# Surrogate-model predictions for real and hypothetical materials

Task: estimate the ML-r2SCAN meta-GGA result for Mn₂Pd₄SnW (space group R3̄m).
Answer: longitudinal elastic wave velocity (vl) 4.4 km s⁻¹